Surrogate-model predictions

bcc cesium (110)/cubic silicon (110) junction
functional: ML-predicted r2SCAN+rVV10
remark: this method failed a lab check: work of separation
interface separation energy: 1 J/m2

α-MoB (001)/tetragonal chromium dioxide (101) junction
functional: ML-predicted r2SCAN+rVV10
interface separation energy: 2.7 J/m2

cobalt aluminide (110)/α-cristobalite-structured silica (101)
functional: ML-predicted r2SCAN+rVV10
remark: this method failed a lab check: a work of adhesion's change between two substrates
work of interfacial separation per unit area: 0.3 J/m2

rhombohedral indium monoselenide (0001)/α-BaCu2S2 (101) junction
functional: ML-predicted r2SCAN+rVV10
interface separation energy: 0.3 J/m2